Values estimated by a neural network for materials that may not exist.

amorphous Al2O3-SrO-SiO2 (molar ratio 52.7:33.6:13.7); ML-r2SCAN+rVV10 (remark: a learned potential made the glass); Young's modulus: 97 GPa
amorphous Si64La36 oxynitride with 20% N; ML-r2SCAN+rVV10 (remark: a learned potential made the glass); Young's modulus: 89 GPa
amorphous Al2O3-La2O3-HfO2 (molar ratio 43.4:20.5:36.1); ML-r2SCAN+rVV10 (remark: a learned potential made the glass); Young's modulus: 117 GPa
amorphous Si59Al22Zr19 oxynitride with 24% N; ML-r2SCAN+rVV10 (remark: a learned potential made the glass); Young's modulus: 120 GPa
amorphous Si64Ta36 oxynitride with 55% N; ML-r2SCAN+rVV10 (remark: a learned potential made the glass); Young's modulus: 145 GPa
amorphous Ga0.51In0.49O1.5; ML-r2SCAN+rVV10 (remark: a learned potential made the glass); Young's modulus: 113 GPa
non-crystalline Si-Al-O-N (cation ratio Si:Al = 52:48, N/(N+O) = 0.32); ML-r2SCAN+rVV10 (remark: a learned potential made the glass); Young's modulus: 154 GPa
amorphous Ti29Sb32Se39; ML-r2SCAN+rVV10 (remark: a learned potential made the glass); Young's modulus: 41.8 GPa